Estimated by a model fitted to DFT

When the Ta₂O₅(111)/Sr(111) interface is calculated with ML-predicted r²SCAN+rVV10 (remark: this method failed a lab check: a work of adhesion's change between two substrates), the work of interfacial separation per unit area is 1.57 J m⁻². When β-PbF₂(111) on a SiO₂(110) (I4̄2d) substrate is calculated with ML-predicted r²SCAN+rVV10, the interface separation energy is 1.57 J m⁻². We ran ML-predicted r²SCAN+rVV10 on Fm-3m Rh(100) on R-3m PtCoO2(11-20) and found that its interface separation energy is 3.1 J m⁻². When orthorhombic SrSn(111) on a cubic HfRu(100) substrate is calculated with ML-predicted r²SCAN+rVV10, the interface separation energy is 3.19 J m⁻².